Estimates for ideal, clean interfaces

| Compound | Theory | Remark | Work of separation [J/m²] |
|---|---|---|---|
| Cr(110) on Si-ended V3Si(111) (A15 structure) | ML-r²SCAN+rVV10 | this method has passed no lab check, and failed one on pairs that react | 3.9 |
| P63/mmc Be(0001) on P63/mmc Sr(10-10) | ML-r²SCAN+rVV10 | - | 1.9 |
| NbAs(101) [I41md]/Zr2Si(001) [I4/mcm] | ML-r²SCAN+rVV10 | - | 3.7 |
| Pbca PdSe2(001) on P-42m AgIn5Se8(001) | ML-r²SCAN+rVV10 | - | 0.4 |